Surrogate-model predictions

Task: estimate the ML-estimated r2SCAN+rVV10 result for fcc Cu (110) with a tetragonal MnPd (110) overlayer.
Answer: work of interfacial separation 2.9 J/m²

Task: estimate the ML-estimated r2SCAN+rVV10 result for tetragonal Bi2O2Te (103) with a 413 MAX phase AlTi4N3 (0001) overlayer (remark: this method failed a lab check: work of separation).
Answer: work of interfacial separation 3.59 J/m²

Task: estimate the ML-estimated r2SCAN+rVV10 result for orthorhombic Nb2B3 (010) with a tetragonal TiH2 (112) overlayer.
Answer: work of interfacial separation 3.89 J/m²

Task: estimate the ML-estimated r2SCAN+rVV10 result for cubic Laves phase MgCu2 (100) with a hexagonal Ti2AlC (0001) overlayer.
Answer: work of interfacial separation 3.38 J/m²

Q: What does ML-estimated r2SCAN+rVV10 give for orthorhombic La2TiO5 (100) with a cubic MgSe (100) overlayer?
A: The work of interfacial separation is 1.38 J/m².

Task: estimate the ML-estimated r2SCAN+rVV10 result for hexagonal BN (0001) with a cubic MgAg (110) overlayer (remark: this method failed a lab check: work of separation).
Answer: work of interfacial separation 0.33 J/m²

Task: estimate the ML-estimated r2SCAN+rVV10 result for tetragonal YSi2 (001) with a tetragonal Co2B (101) overlayer.
Answer: work of interfacial separation 4.27 J/m²

Q: What does ML-estimated r2SCAN+rVV10 give for Pm-3m LaCd(110) on P63/mcm Zr5Ge3(10-10)?
A: The work of interfacial separation is 2.51 J/m².

Task: estimate the ML-estimated r2SCAN+rVV10 result for orthorhombic Sr3As4 (010) with a rhombohedral Bi4Se3 (0001) overlayer (remark: this method failed a lab check: work of separation).
Answer: work of interfacial separation 0.58 J/m²

Task: estimate the ML-estimated r2SCAN+rVV10 result for orthorhombic Hf3AlN (021) with a B2 LiTl (110) overlayer.
Answer: work of interfacial separation 2.07 J/m²

Task: estimate the ML-estimated r2SCAN+rVV10 result for Fm-3m Rh(110) on R-3 Pd20Te7(01-12).
Answer: work of interfacial separation 3.36 J/m²

Task: estimate the ML-estimated r2SCAN+rVV10 result for orthorhombic Rb2S3 (010) with a D03 LaMg3 (110) overlayer (remark: this method failed a lab check: work of separation).
Answer: work of interfacial separation 2.4 J/m²

Q: What does ML-estimated r2SCAN+rVV10 give for Au(111) on ZrO2(100) (polar orthorhombic hafnia structure) (remark: this method failed a lab check: a work of adhesion's change between two substrates)?
A: The work of separation (WoS) is 0.71 J/m².

Task: estimate the ML-estimated r2SCAN+rVV10 result for Pm-3m CoGa(110) on Fm-3m PbF2(111) (remark: this method failed a lab check: work of separation).
Answer: work of interfacial separation 0.65 J/m²

Q: What does ML-estimated r2SCAN+rVV10 give for cubic MgAu (111) with a D8m V5Si3 (110) overlayer?
A: The work of interfacial separation is 2.72 J/m².

Task: estimate the ML-estimated r2SCAN+rVV10 result for P-3m1 TiSe2(0001) on R-3m Ca2Pt3O8(0001) (remark: this method failed a lab check: work of separation).
Answer: work of interfacial separation 0.58 J/m²